Approximate values: calculated results with some random noise added.

The approximate HSE06 prediction for the migration barrier (along [0 0 1]) of La diffusing interstitially in polar orthorhombic HfO$_2$ (triply positive) (remark: In r2SCAN a form with the displaced host atom further from the guest, or the host further rearranged, lies up to 0.3 eV below the lowest compact form; The r2SCAN search in 96 sites also met a path whose top is at only about 2.9 eV) is about 3.4 eV.
The approximate r2SCAN+rVV10 with HSE06 band edges functional places the hole barrier for I4/mcm Fe2B(001) on R-3m BaSiF6(10-10) (remark: this method failed a lab check: a barrier's change between two metals on one substrate) at about 6.7 eV.
Approximate HSE06 with spin–orbit coupling hole barrier from the first layer into the second for the GaN/Al$_{0.125}$Ga$_{0.875}$N heterojunction on AlN(0001) (remark: this method failed a lab check: barrier for holes): about 0.2 eV.
Applied to Se substituting for Ge or Si at the Ge/Si(111) heterointerface (1.95×10¹⁴ per cm²), approximate HSE06 gives the segregation energy (from the interior of Ge) as -0.19 eV.
With approximate r2SCAN, the activation energy of diffusion for V$_{Ti}$-mediated Pt$_{Ti}$ diffusion in hcp Ti is about 3.6 eV.
For C substituting for Ge or Si at the Si$_{0.5}$Ge$_{0.5}$/Si(110) heterointerface (0.6×10¹⁴ per cm²) (remark: the alloy is an ordered stand-in), the approximate r2SCAN shift of the band offsets (Si0.5Ge0.5 less Si) is about 0.0 eV.
For the segregation energy per defect for the C-doped Mo Σ5(310) GB (interstitial site 1), the approximate r2SCAN value is about -2.8 eV.
For the transition level above valence band (0/-1) for a F dopant on an O site paired with a Si dopant on an Y site (FO–SiY) in bixbyite Y$_2$O$_3$, the approximate PBE0 value is about 5.3 eV.
With exchange and correlation described by approximate r2SCAN, the lowest energy found relative to the nearest pair (charge +2, 5.35 Å apart) for a Ge dopant on an Y site paired with a Ge dopant on an Y site (GeY–GeY) in cubic Y$_2$O$_3$ (Ia$\bar{3}$, no. 206) is about 0.53 eV.
